# Learned estimates of DFT results for known or invented materials

When the La₀.₅Bi₀.₅GaO₃/SrHf₀.₂₅Sn₀.₇₅O₃ interface grown on SrTiO₃(001) is calculated with an ML model of a dielectric-dependent hybrid with spin–orbit coupling (remark: this method failed a lab check), the conduction-band offset (second layer minus the first layer) is 0.29 eV. We ran an ML model of a dielectric-dependent hybrid with spin–orbit coupling on the SrZr₀.₅Ti₀.₅O₃/KTa₀.₂₅Nb₀.₇₅O₃ interface grown on BiInO₃(001) (remark: this method failed a lab check) and found that its conduction-band offset (second layer minus the first layer) is -1.34 eV. We ran an ML model of a dielectric-dependent hybrid with spin–orbit coupling on the YScO₃/Y₀.₅Bi₀.₅GaO₃ interface grown on Ba₀.₅Pb₀.₅TiO₃(001) (remark: this method failed a lab check) and found that its conduction-band offset (second layer minus the first layer) is -1.62 eV. When Sr0.5Pb0.5SnO3/Ba0.5Sr0.5Zr0.25Ti0.75O3 on BaTiO3(001) is calculated with an ML model of a dielectric-dependent hybrid with spin–orbit coupling (remark: this method failed a lab check), the conduction-band offset (second layer minus the first layer) is -0.32 eV. We ran an ML model of a dielectric-dependent hybrid with spin–orbit coupling on the β-AlIn₀.₂₅Ga₀.₇₅O₃/β-Al₀.₅In₀.₂₅Ga₁.₂₅O₃ interface grown on β-Al₁.₂₅In₀.₂₅Ga₀.₅O₃(010) (remark: this method failed a lab check) and found that its conduction-band offset (second layer minus the first layer) is -0.40 eV. When the Ca₀.₅Pb₀.₅SnO₃/CaZrO₃ interface grown on Ba₀.₅Pb₀.₅TiO₃(001) is calculated with an ML model of a dielectric-dependent hybrid with spin–orbit coupling (remark: this method failed a lab check), the conduction-band offset (second layer minus the first layer) is 1.55 eV. We ran an ML model of a dielectric-dependent hybrid with spin–orbit coupling on the K₀.₅Na₀.₅NbO₃/BiIn₀.₅Y₀.₅O₃ interface grown on SrTiO₃(001) (remark: this method failed a lab check) and found that its conduction-band offset (second layer minus the first layer) is 1.61 eV. We ran an ML model of a dielectric-dependent hybrid with spin–orbit coupling on the KTaO₃/LaAl₀.₅Y₀.₅O₃ interface grown on SrZr₀.₇₅Sn₀.₂₅O₃(001) (remark: this method failed a lab check) and found that its conduction-band offset (second layer minus the first layer) is 2.88 eV. When SrZr0.5Ti0.5O3/PbSnO3 on SrTiO3(001) is calculated with an ML model of a dielectric-dependent hybrid with spin–orbit coupling (remark: this method failed a lab check), the conduction-band offset (second layer minus the first layer) is -0.70 eV. We ran an ML model of a dielectric-dependent hybrid with spin–orbit coupling on PbZr0.25Sn0.75O3/Ba0.5Pb0.5TiO3 on SrTiO3(001) (remark: this method failed a lab check) and found that its conduction-band offset (second layer minus the first layer) is -0.54 eV. We ran an ML model of a dielectric-dependent hybrid with spin–orbit coupling on the LaAl₀.₇₅Sc₀.₂₅O₃/KTa₀.₅Nb₀.₅O₃ interface grown on LaGaO₃(001) (remark: this method failed a lab check) and found that its conduction-band offset (second layer minus the first layer) is -2.78 eV. We ran an ML model of a dielectric-dependent hybrid with spin–orbit coupling on KTaO3/La0.5Bi0.5Al0.25Sc0.75O3 on LiNbO3(001) (remark: this method failed a lab check) and found that its conduction-band offset (second layer minus the first layer) is 0.97 eV. When β-In0.25Ga1.75O3/β-AlGaO3 on β-In0.25Ga1.75O3(010) is calculated with an ML model of a dielectric-dependent hybrid with spin–orbit coupling (remark: this method failed a lab check), the conduction-band offset (second layer minus the first layer) is 1.21 eV. When SrZr0.25Hf0.75O3/Ba0.5Ca0.5HfO3 on SrHf0.75Ti0.25O3(001) is calculated with an ML model of a dielectric-dependent hybrid with spin–orbit coupling (remark: this method failed a lab check), the conduction-band offset (second layer minus the first layer) is -0.19 eV. We ran an ML model of a dielectric-dependent hybrid with spin–orbit coupling on Ba0.5Sr0.5ZrO3/SrZrO3 on KNbO3(001) (remark: this method failed a lab check) and found that its conduction-band offset (second layer minus the first layer) is 0.32 eV. We ran an ML model of a dielectric-dependent hybrid with spin–orbit coupling on the La₀.₅Bi₀.₅Ga₀.₅In₀.₅O₃/KTa₀.₅Sb₀.₅O₃ interface grown on KNbO₃(001) (remark: this method failed a lab check) and found that its conduction-band offset (second layer minus the first layer) is -0.15 eV. When the La₀.₅Bi₀.₅ScO₃/BaSnO₃ interface grown on PbHf₀.₂₅Sn₀.₇₅O₃(001) is calculated with an ML model of a dielectric-dependent hybrid with spin–orbit coupling (remark: this method failed a lab check), the conduction-band offset (second layer minus the first layer) is -2.01 eV. We ran an ML model of a dielectric-dependent hybrid with spin–orbit coupling on the PbSnO₃/KNbO₃ interface grown on PbTiO₃(001) (remark: this method failed a lab check) and found that its conduction-band offset (second layer minus the first layer) is -0.76 eV. We ran an ML model of a dielectric-dependent hybrid with spin–orbit coupling on AgTa0.75Sb0.25O3/LaScO3 on SrSnO3(001) (remark: this method failed a lab check) and found that its conduction-band offset (second layer minus the first layer) is 2.36 eV. When the β-In₀.₂₅Ga₁.₇₅O₃/β-Al₁.₂₅In₀.₂₅Ga₀.₅O₃ interface grown on β-Ga₂O₃(010) is calculated with an ML model of a dielectric-dependent hybrid with spin–orbit coupling (remark: this method failed a lab check), the conduction-band offset (second layer minus the first layer) is 0.98 eV. When the LaLuO₃/SrSnO₃ interface grown on SrSnO₃(001) is calculated with an ML model of a dielectric-dependent hybrid with spin–orbit coupling (remark: this method failed a lab check), the conduction-band offset (second layer minus the first layer) is -3.36 eV. We ran an ML model of a dielectric-dependent hybrid with spin–orbit coupling on NaSbO3/YLuO3 on AgNbO3(001) (remark: this method failed a lab check) and found that its conduction-band offset (second layer minus the first layer) is 3.95 eV. We ran an ML model of a dielectric-dependent hybrid with spin–orbit coupling on β-Al1.5In0.25Ga0.25O3/β-AlGaO3 on β-AlGaO3(−201) (remark: this method failed a lab check) and found that its conduction-band offset (second layer minus the first layer) is -0.12 eV. When the Ba₀.₅Sr₀.₅TiO₃/SrHfO₃ interface grown on PbZr₀.₅Hf₀.₅O₃(001) is calculated with an ML model of a dielectric-dependent hybrid with spin–orbit coupling (remark: this method failed a lab check), the conduction-band offset (second layer minus the first layer) is 2.37 eV. When the Sr₀.₅Ca₀.₅Zr₀.₂₅Ti₀.₇₅O₃/LaGaO₃ interface grown on La₀.₅Bi₀.₅In₀.₅Y₀.₅O₃(001) is calculated with an ML model of a dielectric-dependent hybrid with spin–orbit coupling (remark: this method failed a lab check), the conduction-band offset (second layer minus the first layer) is 1.37 eV. We ran an ML model of a dielectric-dependent hybrid with spin–orbit coupling on the KNbO₃/La₀.₅Bi₀.₅Sc₀.₅In₀.₅O₃ interface grown on KTaO₃(001) (remark: this method failed a lab check) and found that its conduction-band offset (second layer minus the first layer) is 1.87 eV. We ran an ML model of a dielectric-dependent hybrid with spin–orbit coupling on the KNbO₃/Ba₀.₅Ca₀.₅Zr₀.₂₅Hf₀.₇₅O₃ interface grown on SrSnO₃(001) (remark: this method failed a lab check) and found that its conduction-band offset (second layer minus the first layer) is 2.58 eV. When β-Al0.5In0.5GaO3/β-AlIn0.5Ga0.5O3 on β-Al0.25Ga1.75O3(001) is calculated with an ML model of a dielectric-dependent hybrid with spin–orbit coupling (remark: this method failed a lab check), the conduction-band offset (second layer minus the first layer) is 0.17 eV. We ran an ML model of a dielectric-dependent hybrid with spin–orbit coupling on the PbTiO₃/BiScO₃ interface grown on SrZr₀.₇₅Sn₀.₂₅O₃(001) (remark: this method failed a lab check) and found that its conduction-band offset (second layer minus the first layer) is 0.85 eV. When the Ba₀.₅Sr₀.₅ZrO₃/SrZr₀.₂₅Ti₀.₇₅O₃ interface grown on NdScO₃(001) is calculated with an ML model of a dielectric-dependent hybrid with spin–orbit coupling (remark: this method failed a lab check), the conduction-band offset (second layer minus the first layer) is -1.38 eV. When the K₀.₅Na₀.₅TaO₃/Ba₀.₅Pb₀.₅SnO₃ interface grown on SrTiO₃(001) is calculated with an ML model of a dielectric-dependent hybrid with spin–orbit coupling (remark: this method failed a lab check), the conduction-band offset (second layer minus the first layer) is -0.36 eV. When LaInO3/La0.5Y0.5ScO3 on SrTi0.75Ge0.25O3(001) is calculated with an ML model of a dielectric-dependent hybrid with spin–orbit coupling (remark: this method failed a lab check), the conduction-band offset (second layer minus the first layer) is 1.15 eV.